1. AgC₂S₂O₆F₆ (2L): ML-r2SCAN+rVV10 (remark: this method failed a lab check) work of separation 0.157 J m⁻²
2. Pd₂RbP₂ (C2/c): ML-DFT (r2SCAN) predicted band gap 0.00 eV
3. amorphous Sn69Si17W14 oxide: ML-DFT (r2SCAN) (remark: a learned potential made the glass) static dielectric constant 12.2
4. ZrAl₈ (P3̄m1): ML-DFT (r2SCAN) bulk modulus B0 95 GPa
5. Ni₃P(100) on Bi₂GeTe₄(0001): ML-r2SCAN+rVV10 (remark: this method failed a lab check) work of separation 1.32 J m⁻²
6. Ga(100) on top of AgGaTe₂(101): ML-r2SCAN+rVV10 with HSE06 band edges (remark: this method failed a lab check) electron Schottky barrier 0.57 eV
7. Hf3Te4S2O20 (R-3): ML-r2SCAN+rVV10 hole eff. mass 9.1 m_e
8. amorphous Pb50Al30Sr20 oxynitride with 12% N: ML-DFT (r2SCAN) (remark: a learned potential made the glass) static dielectric constant 14.8
9. Sr₃Te₂Se (P3̄m1): ML-hybrid DFT (HSE06) high-frequency relative permittivity 5.12
10. rhombohedral GeTe(112̄0)/IrF₃(0001) interface, lattice match 2: ML-r2SCAN+rVV10 with HSE06 band edges VBO (GeTe relative to IrF₃) 1.15 eV
11. AgBeAlTe3 (Cm): ML-DFT (r2SCAN) E_f -0.41 eV atom⁻¹
12. Zr₄Nb₄C₇ (I4/mmm): ML-DFT (r2SCAN) bulk modulus B0 244 GPa
13. HfIr6Al5 (Immm), (001) surface: ML-RPBE *CO adsorption energy ΔE from RPBE -1.40 eV
14. HfZnCs₂SeS₃ (Cm): ML-hybrid DFT (HSE06) predicted band gap 2.51 eV
15. Co₂Mg₉Hf₃La₂O₂₁ (P3̄): ML-DFT (r2SCAN) isotopically pure average lattice thermal conductivity at 300 K (r2SCAN, BTE) 3.4 W m-1 K-1
16. YMoB₂O₆ (R3̄): ML-r2SCAN, quasi-harmonic to first order average linear CTE at 300 K (r2SCAN) 2.9 ×10⁻⁶ K⁻¹
17. W (Im3̄m), dilute limit of As doping: ML-DFT (r2SCAN) enthalpy of dissolution of the solute from its elemental form 1.93 eV
18. Ba₇I₂F₁₂ (I4/mmm), (101) slab: an ML model of the study of adsorption in HSE06+D4 (starting from r2SCAN+rVV10's structures) HSE06+D4 adsorption energy of hydrogen 1.05 eV
19. PdCs₂Se₂ (Immm), neutral V_Se, Se-rich: ML-DFT (r2SCAN) formation enthalpy 2.85 eV
20. Pt3V on amorphous Al2O3: ML-DFT (r2SCAN) (remark: a learned potential made the glass) work of separation with slabs frozen at the interface geometry 1.60 J m⁻²
21. TiN(100) on top of GaF₃(011̄2), lattice match 2: ML-r2SCAN+rVV10 with HSE06 band edges (remark: this method failed a lab check) electron Schottky barrier 0.83 eV
22. RhIr₇Co₁₆Fe₇Mn (P4/mmm): ML-DFT (r2SCAN) shear modulus μ 102 GPa
23. USeO6 (I-4m2): ML-r2SCANh high-frequency relative permittivity 3.23
24. V5Co2 (C2/m), (010) surface: ML-DFT (r2SCAN) specific surface energy 2.82 J m⁻²